At the ML model of the study of adsorption in HSE06+D4 (starting from r²SCAN's structures) level, the (010) surface of SmZrO2N (space group Pmn21) shows a CO adsorption energy (HSE06+D4) of -0.80 eV.
At the ML-DFT-r2SCAN level, the (210) facet of Y5MnSi3 (space group Pbcm, No. 57) shows a vacuum work function of 3.30 eV.